Approximate values from a learned model for materials that may not exist (not calculations)

We ran ML-hybrid DFT (HSE06) on Ba<sub>3</sub>HN<sub>2</sub>O<sub>2</sub>P in P2<sub>1</sub>/c, No. 14 and found that its estimated electronic band gap is 3.83 eV.
When MgRh<sub>2</sub>Sn<sub>2</sub> in P-3m1, No. 164 is calculated with ML-hybrid DFT (HSE06), the estimated electronic band gap is 0.00 eV.
We ran ML-hybrid DFT (HSE06) on Mo<sub>2</sub>NaO<sub>13</sub>P<sub>3</sub> in P-1, No. 2 and found that its estimated electronic band gap is 2.56 eV.
We ran ML-hybrid DFT (HSE06) on Co<sub>3</sub>Ni<sub>2</sub>Pd in C2/m, No. 12 and found that its estimated electronic band gap is 0.00 eV.
We ran ML-hybrid DFT (HSE06) on CaCr<sub>2</sub>Li<sub>3</sub>O<sub>6</sub> in C2/m, No. 12 and found that its estimated electronic band gap is 0.84 eV.
We ran ML-hybrid DFT (HSE06) on NbRu<sub>6</sub>Y<sub>5</sub> in Immm, No. 71 and found that its estimated electronic band gap is 0.00 eV.
When CoMg<sub>2</sub>NiO<sub>12</sub>Se<sub>4</sub> in R-3, No. 148 is calculated with ML-hybrid DFT (HSE06), the estimated electronic band gap is 4.40 eV.
When Ga<sub>2</sub>Te<sub>6</sub>Ti<sub>3</sub>Zr<sub>3</sub> in P-4m2, No. 115 is calculated with ML-hybrid DFT (HSE06), the estimated electronic band gap is 0.00 eV.
We ran ML-HSEsol on CdMg<sub>24</sub>S<sub>32</sub>Zn<sub>7</sub> in P-43m, No. 215 and found that its estimated electronic band gap is 3.96 eV.
We ran ML-hybrid DFT (HSE06) on Mn<sub>11</sub>O<sub>14</sub>Si in P1, No. 1 and found that its estimated electronic band gap is 1.68 eV.
When GeS<sub>2</sub> (germanium(IV) sulfide) in P2<sub>1</sub>/c, No. 14 is calculated with an ML model of an optimally tuned hybrid with spin-orbit coupling, the estimated electronic band gap is 4.27 eV.
When S<sub>4</sub>SrTa<sub>2</sub> in Pnnm, No. 58 is calculated with ML-GW (G0W0@r2SCAN), the estimated electronic band gap is 1.18 eV.
When CoPdV4O12 in P1 is calculated with ML-hybrid DFT (HSE06), the estimated electronic band gap is 1.93 eV.
When Al<sub>4</sub>O<sub>15</sub>Sr<sub>6</sub>Y<sub>2</sub> in P-1, No. 2 is calculated with ML-hybrid DFT (HSE06), the estimated electronic band gap is 5.75 eV.
We ran ML-HSEsol on Sc2Hg4Se4S3 in P222 and found that its estimated electronic band gap is 1.53 eV.
When Ba<sub>5</sub>PbSe<sub>6</sub> in C2/m, No. 12 is calculated with ML-hybrid DFT (HSE06), the estimated electronic band gap is 3.04 eV.
We ran ML-G0W0 with spin-orbit coupling on BeGa<sub>4</sub>Sb<sub>4</sub>Se in Pmn2<sub>1</sub>, No. 31 and found that its estimated electronic band gap is 0.95 eV.
When C<sub>2</sub>Cl<sub>9</sub>Pr<sub>5</sub> in P-1, No. 2 is calculated with ML-hybrid DFT (HSE06) (remark: 4f levels left out), the estimated electronic band gap is 2.48 eV.
When La<sub>3</sub>O<sub>22</sub>Re<sub>5</sub> in R-3, No. 148 is calculated with ML-G0W0 with spin-orbit coupling, the estimated electronic band gap is 6.27 eV.
When K4IrAgSn9 in P-62m is calculated with ML-hybrid DFT (HSE06), the estimated electronic band gap is 0.66 eV.
When CsHoS<sub>2</sub> in P6<sub>3</sub>/mmc, No. 194 is calculated with ML-DD-r2SCANH (remark: 4f levels left out), the estimated electronic band gap is 3.80 eV.
We ran ML-hybrid DFT (HSE06) on CN<sub>11</sub>O<sub>6</sub>Sc<sub>18</sub> in Pmm2, No. 25 and found that its estimated electronic band gap is 0.00 eV.
When Rb2KYbF6 in P21/c is calculated with ML-hybrid DFT (HSE06), the estimated electronic band gap is 6.45 eV.
When ZnY2TiO6 in R3 is calculated with ML-hybrid DFT (HSE06), the estimated electronic band gap is 5.13 eV.
When Mn<sub>4</sub>Nd<sub>4</sub>O<sub>22</sub>Sn<sub>4</sub>Sr in P-1, No. 2 is calculated with ML-hybrid DFT (HSE06) (remark: 4f levels left out), the estimated electronic band gap is 1.20 eV.
We ran ML-hybrid DFT (HSE06) on K<sub>2</sub>ScB<sub>5</sub>O<sub>10</sub>·4H<sub>2</sub>O in C222<sub>1</sub>, No. 20 and found that its estimated electronic band gap is 6.95 eV.
We ran ML-HSE06+D3 on Mo<sub>12</sub>O<sub>24</sub>S<sub>26</sub>W<sub>13</sub> in P-6, No. 174 and found that its estimated electronic band gap is 1.72 eV.
We ran ML-evGW0 on BaNaO<sub>4</sub>P in P3m1, No. 156 and found that its estimated electronic band gap is 8.31 eV.
We ran ML-DD-r2SCANH with spin-orbit coupling on BaCS3 in P21 and found that its estimated electronic band gap is 3.92 eV.
We ran ML-hybrid DFT (HSE06) on CdMg<sub>2</sub>Se<sub>3</sub> in Cmc2<sub>1</sub>, No. 36 and found that its estimated electronic band gap is 2.98 eV.
We ran ML-hybrid DFT (HSE06) on Mn24Ga7VO32 in Cm and found that its estimated electronic band gap is 1.34 eV.
We ran ML-HSE06+D3 on Na2Y2Te13P6 in Cc and found that its estimated electronic band gap is 1.30 eV.